Neural-network predictions for materials that may not exist

* melt-quenched amorphous GeSrOxNy (Ge:Sr = 83:17, O:N = 85:15): ML-r2SCAN meta-GGA (remark: a learned potential made the glass) ΔE_form -2.01 eV atom⁻¹
* amorphous As69Al25Mg6 oxynitride with 6% N: ML-r2SCAN meta-GGA (remark: a learned potential made the glass) ΔE_form -2.15 eV atom⁻¹
* melt-quenched amorphous As16Ge26S53Se5: ML-r²SCAN+D3 (remark: a learned potential made the glass) ΔE_form -0.18 eV atom⁻¹
* amorphous Ag43La30Si27 oxide: ML-r2SCAN meta-GGA (remark: a learned potential made the glass) ΔE_form -2.56 eV atom⁻¹
* melt-quenched amorphous Si0.58Sc0.42O1.79: ML-r2SCAN meta-GGA (remark: a learned potential made the glass) ΔE_form -3.20 eV atom⁻¹
* melt-quenched amorphous GeOxNy (O:N = 65:35): ML-r2SCAN meta-GGA (remark: a learned potential made the glass) ΔE_form -1.49 eV atom⁻¹
* melt-quenched amorphous Si0.53Mg0.34Al0.13O1.595: ML-r2SCAN meta-GGA (remark: a learned potential made the glass) ΔE_form -2.95 eV atom⁻¹
* amorphous Ta73Y27 oxide: ML-r2SCAN meta-GGA (remark: a learned potential made the glass) ΔE_form -3.06 eV atom⁻¹
* amorphous Si96Mg4 oxynitride with 40% N: ML-r2SCAN meta-GGA (remark: a learned potential made the glass) ΔE_form -2.06 eV atom⁻¹
* melt-quenched amorphous Ta0.64Si0.36O2.32: ML-r2SCAN meta-GGA (remark: a learned potential made the glass) ΔE_form -2.92 eV atom⁻¹
* melt-quenched amorphous As5Sb22Se62Si11: ML-r²SCAN+D3 (remark: a learned potential made the glass) ΔE_form -0.24 eV atom⁻¹
* melt-quenched amorphous Ge0.41Sc0.28La0.23Ta0.08O1.785: ML-r2SCAN meta-GGA (remark: a learned potential made the glass) ΔE_form -2.96 eV atom⁻¹